Task: estimate the ML-r²SCAN+rVV10 with HSE06 band edges result for In vacancy in YInS3 (Pnma) (in the growth that favours it most) (remark: further charges may be stable).
Answer: formation energy (EF = Eg/2) 1.76 eV

Q: What does ML-r²SCAN+U+rVV10 give for KCaSnBr₅ (C2/c)?
A: The formation energy per atom is -1.61 eV atom⁻¹.